Estimated by a model fitted to DFT

* monoclinic HfO2, N_{O}–v_{O} pair: estimated HSE06 hybrid DFT (remark: shallow levels aren't counted) transition level ε(1+/4+) measured from the VBM 1.31 eV
* 4H-SiC (P63mc), Be_{i}–O_{i} pair: estimated HSE06 hybrid DFT complex binding energy for neutral defects (positive = bound) 2.09 eV
* wurtzite GaN (P63mc), Se_{N}–Li_{i} pair: estimated HSE06 hybrid DFT complex binding energy for neutral defects (positive = bound) -0.35 eV
* α-Al2O3 (R-3c), Fe_{Al}–Ga_{Al} pair: ML-estimated HSE06 hybrid DFT complex binding energy for Fermi level at the valence band maximum (positive = bound) -0.18 eV
* diamond cubic Si, Sb_{Si}–Na_{i} pair: ML-estimated HSE06 hybrid DFT complex binding energy for Fermi level at the conduction band minimum (positive = bound) -0.05 eV